Approximate values from a learned model for known or invented materials.

Calculations on a N-for-O substitution (NO) in MgZnO2 [Pmc21, No. 26] with ML-HSE (remark: further charges may be stable) yield a charge-state transition level (0/−) referenced to the VBM of 2.32 eV.